Estimates for ideal, clean interfaces

formula & functional & remark & interfacial work of separation [J/m2] \\
\hline
LiPb (11-20) (R-3m) on a PbF2 (111) (Fm-3m) substrate & surrogate r²SCAN+rVV10 & this method failed a lab check: work of separation & 0.82 \\
Ru (0001) (P63/mmc) on a CuAl2 (101) (I4/mcm) substrate & surrogate r²SCAN+rVV10 & - & 4.18 \\
P-3m1 Ni2In3(10-10) on P6/mmm AlB2(0001) & surrogate r²SCAN+rVV10 & - & 2.78 \\
LaRu2 (111) (Fd-3m) on a MoO2 (101) (P42/mnm) substrate & surrogate r²SCAN+rVV10 & - & 2.75 \\
Y (0001)/γ-LiAlO2-type LiAlO2 (100) stack & surrogate r²SCAN+rVV10 & this method failed a lab check: a work of adhesion's change between two substrates & 0.74 \\
Ru2Si (001) (Pnma) on a CuAlS2 (101) (I-42d) substrate & surrogate r²SCAN+rVV10 & this method failed a lab check: work of separation & 1.82 \\
Rh (100) (Fm-3m) on a Bi (0001) (R-3m) substrate & surrogate r²SCAN+rVV10 & - & 2.49 \\
Fm-3m Al(111) on Cmcm CrB(010) & surrogate r²SCAN+rVV10 & - & 4.28 \\
Ni2Si (001) (Pnma) on a MoC (10-10) (P-6m2) substrate & surrogate r²SCAN+rVV10 & - & 4.21 \\
AuZn (111) (Pm-3m) on a MnGa (001) (P4/mmm) substrate & surrogate r²SCAN+rVV10 & - & 2.99 \\
ZrIr3 (111) (Pm-3m) on a SrGa4O7 (100) (C2/c) substrate & surrogate r²SCAN+rVV10 & this method failed a lab check: work of separation & 2.82 \\
AlSb (100) (F-43m) on a BaHCl (101) (P4/nmm) substrate & surrogate r²SCAN+rVV10 & - & 0.77 \\
Bi (0001)/YB-ended aluminium diboride-type YB2 (11−21) stack & surrogate r²SCAN+rVV10 & this method has passed no lab check, and failed one on pairs that react & 0.98 \\
Au (111) (Fm-3m) on a RbAu (110) (Pm-3m) substrate & surrogate r²SCAN+rVV10 & this method failed a lab check: work of separation & 1.1 \\
Li2ZrF6 (10-10) (P-31m) on a Fe2O3 (10-11) (R-3c) substrate & surrogate r²SCAN+rVV10 & - & 0.95 \\
Os (0001)/BaO-ended cubic perovskite-type BaTiO3 (001) stack & surrogate r²SCAN+rVV10 & this method failed a lab check: a work of adhesion's change between two substrates & 0.88 \\
Cu3Sn (001) (Pmmn) on a CuCl (100) (F-43m) substrate & surrogate r²SCAN+rVV10 & this method failed a lab check: work of separation & 0.97 \\
P213 CoSi(110) on Im-3m Cr(100) & surrogate r²SCAN+rVV10 & - & 3.73 \\
R-3m Ti8C5(01-12) on Fm-3m Au(100) & surrogate r²SCAN+rVV10 & - & 2.83 \\
AcH2 (111) (Fm-3m) on a NbTe2 (20-1) (C2/m) substrate & surrogate r²SCAN+rVV10 & - & 1.2 \\
Zr9S2 (101) (I41/amd) on a Pd2B (101) (Pnnm) substrate & surrogate r²SCAN+rVV10 & - & 3.72 \\
As (0001) (R-3m) on a Ba2ZnO3 (001) (C2/c) substrate & surrogate r²SCAN+rVV10 & this method failed a lab check: work of separation & 0.58 \\
P42/mnm TiO2(110) on I4/mmm Sr4As2O(110) & surrogate r²SCAN+rVV10 & - & 1.02 \\
P63mc MoN(10-11) on I4/mcm W2B(101) & surrogate r²SCAN+rVV10 & - & 5.13 \\